Estimates for ideal, clean interfaces

## trigonal CaI2(0001)/cubic antiperovskite K3OI(100) interface
ML-predicted r2SCAN+rVV10 results
ideal work of separation: 0.3 J m-2

## tetragonal Ca3BN3(110)/cubic MgS(100) interface
ML-predicted r2SCAN+rVV10 results
ideal work of separation: 0.8 J m-2

## face-centered cubic Pt(100)/kesterite-type Cu2ZnSnS4(100) interface
ML-predicted r2SCAN+rVV10 results
remark: this method failed a lab check: work of separation
ideal work of separation: 2.5 J m-2

## tetragonal Ta4N5(100)/orthorhombic V3B4(110) interface
ML-predicted r2SCAN+rVV10 results
ideal work of separation: 3.4 J m-2

## orthorhombic Ni2Si(001)/body-centered cubic Mo(110) interface
ML-predicted r2SCAN+rVV10 results
ideal work of separation: 4.9 J m-2

## Cmcm DyCl3(001) on C2/c SrGa4O7(100)
ML-predicted r2SCAN+rVV10 results
ideal work of separation: 0.4 J m-2

## orthorhombic CoB(001)/orthorhombic CaCl2(100) interface
ML-predicted r2SCAN+rVV10 results
remark: this method failed a lab check: work of separation
ideal work of separation: 0.6 J m-2

## matlockite-type NdOCl(001)/cubic PbS(100) interface
ML-predicted r2SCAN+rVV10 results
ideal work of separation: 0.5 J m-2